Machine-learning estimates, not calculations

ML-predicted HSE06 gives the first-neighbour pair formed by one Mg atom in place of a host Si atom and interstitial Li in zircon, ZrSiO4 a binding energy for all-neutral constituents of 5.54 eV.

surrogate HSE06 gives a vacancy of O next to interstitial Li in monoclinic HfO2 (P21/c) a binding energy with pair and constituents neutral of 1.35 eV.

surrogate HSE06 predicts that one Lu atom in place of a host Ga atom in the first coordination shell of the Sc_Ga substitutional defect in zinc-blende GaAs has a reaction energy gain for Lu_Ga(0) + Sc_Ga(0) → Lu_Ga–Sc_Ga(0) of -0.02 eV.

ML-HSE06 predicts that Sc on the C sublattice immediately neighbouring S occupying one C site in 4H-SiC has a binding energy (positive if they attract) (between neutral defects) of 1.83 eV.

estimated HSE06 gives substitutional Y on the Hf site with the Re-on-Zr substitution as its nearest neighbour in HfZrO4 (Pc) (an ordered alloy) an energy gain upon Re_Zr(-4) + Y_Hf(-1) → Re_Zr–Y_Hf(-5) of -0.39 eV.

ML-predicted HSE06 predicts that the nearest-neighbour pair of an extra Ga atom between lattice sites and Y on the Ga sublattice in wurtzite GaN has a binding energy of the neutral pair of 0.36 eV.

ML-predicted HSE06 predicts that a single N interstitial and the Mo-on-Sc substitution on neighbouring sites in bixbyite Sc2O3 has a binding energy (Fermi level at the conduction band's bottom) of 0.17 eV.

surrogate HSE06 predicts that the Si_B-Be_i pair in hexagonal BN has a complex binding energy with E_F at mid-gap of 1.74 eV.

ML-predicted HSE06 predicts that the Li_i-O_i complex in β-Si3N4 has a neutral binding energy of 4.04 eV.

ML-estimated HSE06 gives a N atom occupying a S site paired with substitutional Se on the S sublattice in bulk 2H-WS2 a binding energy (positive if they attract) (N_S(-1) + Se_S(0) → N_S–Se_S(-1)) of 0.04 eV.

ML-estimated HSE06 predicts that Cl on O's site next to interstitial Co in monoclinic Ga2O3 has a binding energy with pair and constituents neutral of -0.52 eV.

ML-predicted HSE06 predicts that Ga on Al's site next to Si on N's site in wurtzite AlN has a binding energy (positive if they attract) (Ga_Al(0) + Si_N(+2) → Ga_Al–Si_N(+2)) of 0.5 eV.